Machine-learning estimates, not calculations

formula & method & remark & result \\
\hline
Mo(110) coating on α-silicon nitride-type Si3N4(10−10) & surrogate r2SCAN+rVV10 & this method failed its lab check & work of separation (WoS) 3.26 J/m^2 \\
orthorhombic Cr3C2(100)/orthorhombic VB(001) & surrogate r2SCAN+rVV10 & - & work of interfacial separation 5.55 J/m^2 \\
cubic LaNi2(100)/rhombohedral PtCoO2(0001) & surrogate r2SCAN+rVV10 & - & work of interfacial separation 4.88 J/m^2 \\
tetragonal Ta3B2(100)/trigonal La2O2S(01-11) & surrogate r2SCAN+rVV10 & this method failed a lab check: work of separation & work of interfacial separation 1.58 J/m^2 \\
tetragonal TiH2(101)/rhombohedral Ti5Al2C3(0001) & surrogate r2SCAN+rVV10 & - & work of interfacial separation 3.87 J/m^2 \\
rhombohedral TlErS2(0001)/orthorhombic Cs2Se3(110) & surrogate r2SCAN+rVV10 & - & work of interfacial separation 0.3 J/m^2 \\
cubic Mo(100)/cubic Th(100) & surrogate r2SCAN+rVV10 & - & work of interfacial separation 3.79 J/m^2 \\
rhombohedral Y2C(10-14)/cubic CuCl(110) & surrogate r2SCAN+rVV10 & this method failed a lab check: work of separation & work of interfacial separation 2.03 J/m^2 \\
CuAu(101) on Zr-ended Zr2SnC(0001) (211 MAX structure) & surrogate r2SCAN+rVV10 & this method has passed no lab check, and failed one on pairs that react & work of separation (WoS) 3.75 J/m^2 \\
tetragonal CdSnAs2(110)/orthorhombic ZnCl2(010) & surrogate r2SCAN+rVV10 & - & work of interfacial separation 0.57 J/m^2 \\
SiO2(100) [P4_12_12]/rhombohedral IrF3(10-14) & surrogate r2SCAN+rVV10 & - & work of interfacial separation 2.54 J/m^2 \\
AgMg(110) coating on NaCl(110) & surrogate r2SCAN+rVV10 & this method failed a lab check: a work of adhesion's change between two substrates & work of separation (WoS) 0.49 J/m^2 \\
cubic TiIr3(100)/cubic ErAs(100) & surrogate r2SCAN+rVV10 & - & work of interfacial separation 3.13 J/m^2 \\
orthorhombic Ba3P4(100)/cubic GeTe(100) & surrogate r2SCAN+rVV10 & - & work of interfacial separation 0.96 J/m^2 \\
Fd-3m NdPt2(111) on P63/m LaBr3(10-10) & surrogate r2SCAN+rVV10 & this method failed a lab check: work of separation & work of interfacial separation 0.87 J/m^2 \\
cubic Ba3SnO(100)/orthorhombic FeAl3Si2(001) & surrogate r2SCAN+rVV10 & - & work of interfacial separation 1.85 J/m^2 \\